Se4SnSr2 (space group P21/m), Sn vacancy (VSn) by ML-r2SCAN+rVV10 with HSE06 band edges (remark: further charges may be stable) -> E(+1/0) - E_VBM 0.8 eV
As14Ba3 (space group P21/c), Mo substitutional on As (MoAs) by ML-DFT-HSE06 (remark: further charges may be stable) -> E(+1/0) - E_VBM 0.7 eV
In4O12Sn3 (space group P1), H interstitial (H_i) by ML-r2SCAN with HSE06 band edges (remark: further charges may be stable) -> E(+1/0) - E_VBM 2.7 eV
Zn4P6ON12 (space group I-43m), Al on Zn's site by ML-DFT-HSE06 (remark: further charges may be stable) -> E(+1/0) - E_VBM 3.9 eV
BiB3O6 (space group P21/c), F on O's site by ML-r2SCAN with HSE06 band edges (remark: further charges may be stable) -> E(+1/0) - E_VBM 3.8 eV
O14Ti5Tl5 (space group P1), H interstitial (H_i) by ML-DD-RSH-CAM (remark: further charges may be stable) -> E(+1/0) - E_VBM 1.6 eV
H4Rb2Zn (space group Pnma), Al substitutional on Zn (AlZn) by ML-DD-RSH-CAM (remark: further charges may be stable) -> E(+1/0) - E_VBM 5.3 eV
Sr3W2O9 (space group R3), Cl on O's site by ML-r2SCAN with HSE06 band edges (remark: further charges may be stable) -> E(+1/0) - E_VBM 3.7 eV
In2O7Sr2 (space group Imma), antisite In on the Sr sublattice (InSr) by ML-r2SCAN with HSE06 band edges (remark: further charges may be stable) -> E(+1/0) - E_VBM 2.1 eV
BiS5Sb2 (space group C2), S vacancy (VS) by ML-DD-RSH-CAM (remark: further charges may be stable) -> E(+1/0) - E_VBM 0.9 eV
Ag2HgSiS4 (space group Pmn21), P on Si's site by ML-DFT-HSE06 (remark: further charges may be stable) -> E(+1/0) - E_VBM 1.7 eV
F2LiO2V (space group P21), F vacancy (Vac_F) by ML-DFT-HSE06 (remark: further charges may be stable) -> E(+1/0) - E_VBM 2.4 eV